Estimated by a model fitted to DFT

When a vacancy–C defect pair (V_O–Cᵢ) in O1 Zn1 is calculated with ML-predicted hybrid DFT (HSE06), the E_bind (positive = bound) for Fermi energy at the valence band edge is -1.33 eV.
When a Mg–Zr defect pair (Mg_Si–Zr_Si) in β-Si₃N₄ (space group No. 176) is calculated with ML-predicted hybrid DFT (HSE06), the E_bind (positive = bound) for (Mg_Si-Zr_Si) (q = 0) from Mg_Si (q = 0) + Zr_Si (q = 0) is 0.55 eV.
We ran estimated hybrid DFT (HSE06) on W on Ga's site next to interstitial Cu in beta-Ga2O3 (space group C2/m) and found that its E_bind (positive = bound) for Fermi energy at the conduction band edge is 0.56 eV.
When an O–Fe defect pair (O_Se–Feᵢ) in 2H-WSe₂ is calculated with ML-estimated hybrid DFT (HSE06), the E_bind (positive = bound) for Fermi energy at the valence band edge is 0.06 eV.
We ran ML-predicted hybrid DFT (HSE06) on a La–vacancy defect pair (La_Zr–V_Zr) in monoclinic ZrO₂ and found that its E_bind (positive = bound) for Fermi energy at mid-gap is -0.16 eV.
We ran ML-predicted hybrid DFT (HSE06) on an Y–Na defect pair (Y_Ti–Naᵢ) in anatase (TiO₂) and found that its E_bind (positive = bound) for Fermi level at the host's own trapped hole's level is 0.02 eV.
When a B–F defect pair (B_Si–Fᵢ) in 4H-SiC is calculated with ML-predicted hybrid DFT (HSE06), the E_bind (positive = bound) for (B_Si-Fᵢ) (q = 0) from B_Si (q = -1) + Fᵢ (q = +1) is 1.92 eV.
When Mg on B's site next to a vacancy of N in h-BN (space group P63/mmc) is calculated with ML-hybrid DFT (HSE06), the E_bind (positive = bound) for (Mg_B-V_N) (q = 0) from Mg_B (q = -1) + V_N (q = +1) is 4.5 eV.